Within ML-r²SCAN+rVV10, P4/mmm TiAl(110) on F-43m ScNiSb(110) (remark: this method failed a lab check) is found to have a work of separation per unit area of 2.4 J m-2.
Within an ML model of a learned potential, amorphous Se39Ge32Si18S11 is found to have a density of 3.7 g cm⁻³.
Within ML-DD-RSH-CAM, a Cl dopant on an O site in Li3NaSiO4 (space group I4_1/a, #88) (remark: further charges may be stable) is found to have a charge-state transition level (+1/0) referenced to the VBM of 7.6 eV.
HfZrTl4Se6 (space group P21/m) was studied in ML-HSE, where its predicted bandgap energy equals 1.1 eV.
Within ML-r²SCAN+rVV10, Fm-3m BaO(100) on Fm-3m KBr(100) (remark: this method failed a lab check) is found to have a work of separation per unit area of 0.3 J m-2.
SrTiO3(100) [Pm-3m] covered by KZnF3(110) [Pm-3m], lattice match 3 was studied in ML-r²SCAN+rVV10 with HSE06 band edges, where its valence-band offset (KZnF3 minus SrTiO3) equals -2.0 eV.
Within ML-r²SCAN+D3, amorphous Ge29As37Se27Te7 (remark: a learned potential made the glass) is found to have a predicted gap without tail states of 1.3 eV.
Within ML-r²SCAN with hybrid band edges, the a-Ti0.7Hf0.3O2/InAlAs2 insulator-semiconductor interface (remark: a learned potential made the glass; this method failed a lab check) is found to have a conduction band offset (Ti0.7Hf0.3O2 relative to InAlAs2) of 0.6 eV.
Ra7W4O19 (space group C2/m) was studied in ML-r²SCANh (remark: without LO-TO splitting), where its top zone-centre optical mode equals 882 cm⁻¹.
The (01-12) facet of TiTa4Hf3N12 (space group P3, #143) was studied in ML-r²SCAN, where its ionization energy equals 5.1 eV.
the GaF3(01-12) [R-3c]/Ca3BN3(110) [P4/mmm] interface was studied in ML-r²SCAN+rVV10 (remark: this method failed a lab check), where its work of separation per unit area equals 1.1 J m-2.
KRbN2H4 (space group Pm, #6) was studied in ML-r²SCAN+rVV10, where its predicted bandgap energy equals 2.5 eV.